{"compound": "amorphous Hf73Sr17Nb10 oxide", "method": "ML-r²SCAN with HSE06's shift", "remark": "a learned potential made the glass; this method failed a lab check", "estimated Tauc band gap [eV]": 4.69}
{"compound": "Ta-terminated CuAl2-type Ta₂B(001) covered by Ru(0001)", "method": "ML-r²SCAN+rVV10", "remark": "this method failed a lab check", "W_sep [J m⁻²]": 5.88}
{"compound": "ordered Hg₀.₅Zn₀.₅Br₂", "space_group": "I4̄, No. 82", "system": "selenium-on-bromine substitution", "method": "an ML model of the study of a defect (r²SCAN+rVV10, against HSE06's band edges)", "remark": "further charges may be stable", "defect formation energy at mid-gap under the most favorable growth conditions [eV]": 1.29}
{"compound": "hexagonal VP(101̄0)/cubic GaSb(110) stack", "method": "ML-r²SCAN+rVV10", "remark": "this method failed a lab check", "W_sep [J m⁻²]": 1.05}
{"compound": "Ge2 Mg4 Pd4 Rh2 Sn1 Y2", "space_group": "P4̄m2, No. 115", "method": "ML-r2SCAN", "resistivity ρ at 300 K [μΩ·cm]": 25.2}
{"compound": "Cl12 Rb2 Ta1 Th1 Tl1", "space_group": "P4/nmm, No. 129", "method": "ML-r²SCAN+rVV10", "estimated bandgap energy [eV]": 1.55}
{"compound": "Ti₄P₃ in contact with AlN(0001̄)", "method": "ML-r²SCAN with HSE06 band edges", "remark": "this method failed a lab check", "Ec − EF at the interface [eV]": 2.38}
{"compound": "NiGa on InGaAs2(110)", "method": "ML-r2SCAN", "specific interfacial energy [J m⁻²]": 0.90}
{"compound": "Te1 Zn1", "space_group": "F4̄3m, No. 216", "system": "zinc vacancy migration, ion charge: 2, path: the easiest", "method": "ML-r²SCAN on a learned potential's paths", "migration energy ΔEm [eV]": 1.29}
{"compound": "Cd12In2Se9S8", "space_group": "Pmm2", "method": "ML-r²SCAN+rVV10", "effective mass (holes) [mₑ]": 0.98}
{"compound": "Al-terminated 211 MAX-type Ti₂AlN(0001) covered by Pd(111)", "method": "ML-r²SCAN+rVV10", "remark": "this method failed a lab check", "W_sep [J m⁻²]": 4.72}
{"compound": "La6 Ni1 Sb2", "space_group": "Pnc2, No. 30", "method": "ML-r²SCAN+rVV10", "formation energy [eV per atom]": -0.76}
{"compound": "Ce1 Li1 O4 Ti1", "space_group": "P4/nmm, No. 129", "method": "ML-r2SCAN", "estimated bandgap energy [eV]": 0.00}
{"compound": "Ca12 In1 Zn5", "space_group": "Immm, No. 71", "method": "ML-r2SCAN", "shear modulus μ [GPa]": 14.9}
{"compound": "Cl2 Ge6 H18 N6 Pt1", "space_group": "P2₁/c, No. 14", "method": "ML-r²SCAN+rVV10", "effective mass of electrons [mₑ]": 1.15}
{"compound": "Al2 Se5", "space_group": "Cc, No. 9", "method": "ML-r²SCAN+rVV10", "remark": "without LO-TO splitting", "highest optical phonon frequency at Γ [1/cm]": 428}